Compound  Symmetry  Functional  Refractive index n
Ga12O17  C2/m  ML-r²SCANh, of the electrons alone, at long wavelengths  1.92
Ba2TiVW2N9  Cc  ML-DFT-HSE06  2.55
GdTaO4  P2/c  ML-DFT-r2SCAN  2.11
RaUO4  Pbcm  ML-DFT-HSE06  1.99